Surrogate-model predictions for materials that may not exist:

[ML-r2SCAN meta-GGA] Sr₂LaZn₂BiRu₂O₁₂ in C2/c, no. 15: effective mass of a hole (m*_h) = 3.6 m_0
[ML-r2SCAN meta-GGA] Th2OsGa in Fm-3m: E_f = -0.34 eV atom⁻¹
[ML-r2SCAN meta-GGA] Hf₆Al₇CuPd₄ in P6₃/m, no. 176: bulk modulus K = 142 GPa
[ML-r²SCAN+rVV10] 63.7SiO₂-24.6GeO₂-11.7Na₂O glass (mol%) (remark: a learned potential made the glass): Young modulus = 55 GPa
[ML-HSE06 hybrid DFT] ZnSr₂S₃ in P1, no. 1, (001)-oriented surface, from the bulk band edges: ionisation energy = 5.30 eV
[ML-r2SCAN meta-GGA] Lu₂HfSn₂Ru₂Se₁₂ in C2, no. 5: ε_elec from r2SCAN = 11.5
[ML-r²SCAN+rVV10] C₁₄H₂₆N₄O₁₀ in P1̄, no. 2: average electron effective mass = 10.1 m_0
[ML-r2SCAN meta-GGA] Ba6Mg7 in R-3m: E_f = -0.02 eV atom⁻¹
[an ML model of a learned potential] amorphous As33Se67: density (d) = 4.23 g/cc
[ML-r²SCAN and HSE06] Ba₂Ag(PO₄)₂ in C2/m, no. 12: static dielectric constant κ = 7.6
[ML-r2SCAN meta-GGA] PtSn₂/Si(001), with La segregated at the interface: areal energy density of the interface = 0.30 J/m²
[ML-r²SCAN+rVV10] monolayer GeS on 1T-TaSe2: W_ad (unrelaxed) = 0.32 J/m²
[ML-r²SCAN with HSE06 band edges] BaIn₂O₄ in P2₁/c, no. 14, point defect Hᵢ (remark: further charges may be stable): (+/0) thermodynamic transition level above the valence band edge = 2.68 eV
[ML-r2SCAN meta-GGA] LiBiO₃ (lithium bismuthate) in R3c, no. 161: estimated bandgap = 0.97 eV
[ML-r²SCAN+rVV10] MgZnTe₂ in R3m, no. 160, (112̄0)-oriented surface: ionisation energy = 5.72 eV
[ML-r2SCAN meta-GGA] CsB₄O₆ in Pbam, no. 55: average electron effective mass = 1.33 m_0
[ML-r²SCAN+rVV10 with HSE06 band edges] P42/nmc HfO2(100) on C2/m Lu2Si2O7(010): valence band offset (HfO₂ relative to Lu₂Si₂O₇) = 0.13 eV
[ML-r2SCAN meta-GGA] Al₃O₃N in R3̄m, no. 166, (011̄2)-oriented surface: ionisation energy = 5.72 eV
[ML-r²SCAN+rVV10] RbLiTiS₃ in C2/c, no. 15, single Li ↔ S site swap, charge: 0: E_f (close antisite pair) = 2.87 eV
[ML-HSEsol] LiZn₂InS₄ in P2₁/m, no. 11: estimated bandgap = 2.95 eV
[ML-r2SCAN meta-GGA] Ti4Mn3Fe in P4/mmm: shear modulus = 63 GPa
[ML-r2SCAN meta-GGA] Ga₃TaO₇ in P1̄, no. 2: ε_∞ = 4.12
[ML-r2SCAN meta-GGA] NaBe(NH₃)₂(BH₄)₃ in P6₃/m, no. 176: E_f = -0.27 eV atom⁻¹
[ML-r2SCAN meta-GGA] Ru2Ag7Pd2 in C2/m: plasma energy ħω_p = 4.14 eV